Surrogate-model predictions

We ran surrogate r2SCAN+rVV10 on tetragonal Nb3Si(100)/TaN(10-10) (P-6m2) and found that its separation work is 2.7 J m-2.

When Pm-3n W(110) on Im-3m Li(100) is calculated with surrogate r2SCAN+rVV10, the separation work is 2.5 J m-2.

When orthorhombic Pd2B(101)/cubic Ir(110) is calculated with surrogate r2SCAN+rVV10, the separation work is 4.6 J m-2.

When R-3c LaAlO3(10-14) on R-3c NdAlO3(10-14) is calculated with surrogate r2SCAN+rVV10, the separation work is 3.7 J m-2.

When P63/mmc Zr(0001) on P4/mmm Sr2Nb5O9(001) is calculated with surrogate r2SCAN+rVV10, the separation work is 2.7 J m-2.

When hexagonal Zr5Ge3(10-10)/orthorhombic CsS(011) is calculated with surrogate r2SCAN+rVV10 (remark: this method failed a lab check: work of separation), the separation work is 1.9 J m-2.

When P42/mnm Ti2N(111) on P4/nmm CaHI(001) is calculated with surrogate r2SCAN+rVV10 (remark: this method failed a lab check: work of separation), the separation work is 0.5 J m-2.

When cubic KMgF3(100)/monoclinic AlNbO4(001) is calculated with surrogate r2SCAN+rVV10, the separation work is 1.3 J m-2.

When trigonal B2O3(01-11)/cubic HfO2(110) is calculated with surrogate r2SCAN+rVV10, the separation work is 1.2 J m-2.

We ran surrogate r2SCAN+rVV10 on Fm-3m PtSn2(110) on Pm-3n V3Si(110) and found that its separation work is 3.5 J m-2.

When Os(0001) on Y-ended YB2(0001) (aluminium diboride structure) is calculated with surrogate r2SCAN+rVV10 (remark: this method has passed no lab check, and failed one on pairs that react), the ideal work of separation (W_sep) is 3.9 J m-2.

When Pm-3m TbZn(110) on P-3m1 SrMg2N2(0001) is calculated with surrogate r2SCAN+rVV10 (remark: this method failed a lab check: work of separation), the separation work is 1.5 J m-2.

We ran surrogate r2SCAN+rVV10 on bcc Nb(111)/trigonal SiO2(10-10) (remark: this method failed a lab check: work of separation) and found that its separation work is 3 J m-2.

We ran surrogate r2SCAN+rVV10 on CsCl-type PrCd(110)/cubic YIr2(111) and found that its separation work is 3 J m-2.

When Sn(100) on VN(110) (rock salt structure) is calculated with surrogate r2SCAN+rVV10 (remark: this method has passed no lab check, and failed one on pairs that react), the ideal work of separation (W_sep) is 1.7 J m-2.

When tetragonal NbPd3(112)/cubic Si(111) is calculated with surrogate r2SCAN+rVV10 (remark: this method failed a lab check: work of separation), the separation work is 3.4 J m-2.

When tetragonal Mo3B2(201)/tetragonal CoSn2(101) is calculated with surrogate r2SCAN+rVV10, the separation work is 3.3 J m-2.

When antiperovskite Ti3AlN(110)/orthorhombic CrB(010) is calculated with surrogate r2SCAN+rVV10, the separation work is 5.8 J m-2.

When hexagonal PdTe(10-10)/orthorhombic YGe3(021) is calculated with surrogate r2SCAN+rVV10, the separation work is 1.2 J m-2.

We ran surrogate r2SCAN+rVV10 on P63/mcm Zr5Si3(10-10) on Pbca PdSe2(001) (remark: this method failed a lab check: work of separation) and found that its separation work is 2.7 J m-2.

We ran surrogate r2SCAN+rVV10 on Im-3m Cr(110) on P63/mcm Hf5Ge3(10-11) and found that its separation work is 3.4 J m-2.

We ran surrogate r2SCAN+rVV10 on cubic TaN(100)/monoclinic Pd5B2(201) and found that its separation work is 2.7 J m-2.

We ran surrogate r2SCAN+rVV10 on Fd-3m Si(110) on Cmce BaB2Se6(001) and found that its separation work is 1 J m-2.

We ran surrogate r2SCAN+rVV10 on hexagonal Cd(0001)/hexagonal VB2(10-12) and found that its separation work is 2.1 J m-2.

We ran surrogate r2SCAN+rVV10 on W2C(101) with a Ni(111) overlayer (remark: this method has passed no lab check, and failed one on pairs that react) and found that its ideal work of separation (W_sep) is 4.3 J m-2.

When P63/mmc Ti3Al(10-10) on Pnnm CaBr2(100) is calculated with surrogate r2SCAN+rVV10 (remark: this method failed a lab check: work of separation), the separation work is 0.8 J m-2.

When cubic BaO(100)/stannite Cu2CdGeTe4(103) is calculated with surrogate r2SCAN+rVV10, the separation work is 0.4 J m-2.

When P6/mmm YSi2(10-10) on Imma Zn2SnO4(001) [spinel (100)] is calculated with surrogate r2SCAN+rVV10 (remark: this method failed a lab check: work of separation), the separation work is 1.5 J m-2.

When fcc Co(111)/rhombohedral Bi2Te3(0001) is calculated with surrogate r2SCAN+rVV10 (remark: this method failed a lab check: work of separation), the separation work is 1.3 J m-2.

When Mo5Si3(101) with a W(110) overlayer is calculated with surrogate r2SCAN+rVV10 (remark: this method has passed no lab check, and failed one on pairs that react), the ideal work of separation (W_sep) is 5 J m-2.

We ran surrogate r2SCAN+rVV10 on α2-Ti3Al(10-10)/fcc Ag(111) and found that its separation work is 2.7 J m-2.

When fcc Cu(100)/orthorhombic Ag3Sn(001) is calculated with surrogate r2SCAN+rVV10, the separation work is 2.4 J m-2.